Rb10Bi8Cu4S19 (space group R3m) by ML-r2SCANh => estimated band-gap energy 1.5 eV